Estimates, from a fitted model

# ML-estimated volume per atom [Å³]; ML-estimated bulk modulus K [GPa]
V2BaRb2S7 | 27.4 19.4
InH5NOCl4 | 15.63 15.4
VAgS2O9 | 12.65 41.0
MoTi2H8Br2O3 | 12.57 22.9
Y2Te3WO12 | 13.84 75
La2YbBrO4 | 17.79 81
CsBeH4NCl4 | 18.96 12.7
Mn2Nb2ClO6 | 13.59 111
TlP2 | 23.5 32.9
IrTl | 18.63 133
NdSc0.7In0.3O3 (Pnma) | 13.21 164
Rb3Gd2As3 | 34.0 27.2
BaB4W (Cmmm, no. 65) | 12.37 162
SnCdSrSe4 | 29.1 31.8
SiTmCo | 16.21 121
Sc4Ni7Ge6 | 14.60 141
Ba20H17F5Br2O2 | 24.1 28.5
AlBe2CsO3F2 | 13.37 60
BaV2NiAg2O8 | 13.41 82
Cu3ErDy2S6 (P4/mmm, no. 123) | 20.1 72
ZnH6C6O2N4 (P212121, no. 19) | 10.58 14.1
CdVRbSe2O10 | 15.27 35.0
RuSb2Tb6 | 26.8 66
Cr2N8Na14O (P-3, no. 147) | 14.78 48.3
DyAsS4 | 23.4 43.2
RbC8Br3N6 | 19.85 9.4
SnZnRb2Te4 | 35.2 16.3
Si3Ni2Pd3 | 12.99 179
NaBH6C6N4F4 | 10.87 14.6
Ga12AlCe2 | 19.60 76
CeErH4 | 12.64 66
CuLiAsO4 | 10.94 71